P2O3 (P63mc); ML-r2SCAN+D4; shear elastic modulus 8.1 GPa